Estimates from a network trained on simulations for real and hypothetical materials (not calculations):

We ran ML-r2SCAN+U on Sr8CoSi7Ni8O32 in P-1 and found that its hole mass is 8.7 m_e.
When HgK3Br5 in C2/m is calculated with ML-r2SCAN+rVV10, the hole mass is 3.8 m_e.
When SrNi2P2O8 in P-1 is calculated with ML-r2SCAN+U+rVV10, the hole mass is 9.8 m_e.
We ran ML-r2SCAN on SrC2 in I4/mmm and found that its hole mass is 2.44 m_e.
We ran ML-r2SCAN on Hg2RbCsF8 in I-4 and found that its hole mass is 17.7 m_e.
We ran ML-r2SCAN+rVV10 on C14H12N2O4Pb in P-1 and found that its hole mass is 7.5 m_e.
We ran ML-r2SCAN+rVV10 on Ag2CeCs2Se4 in C2/m and found that its hole mass is 1.26 m_e.
We ran ML-r2SCAN+U on CdTlSF7 in Cmcm and found that its hole mass is 4.7 m_e.
When SnBaP2 in I-42d is calculated with ML-r2SCAN+rVV10, the hole mass is 0.41 m_e.
When C7H3CdNO4 in P2_1/c is calculated with ML-r2SCAN+rVV10, without spin-orbit coupling, averaged at 300 K, over all directions, the mean hole mass is 7.5 mₑ.
We ran ML-r2SCAN+rVV10 on C16H10Br2O3 in P-1 and found that its hole mass is 7.4 m_e.
We ran ML-r2SCAN+rVV10 on RbZnGeAs2 in P-1 and found that its hole mass is 0.85 m_e.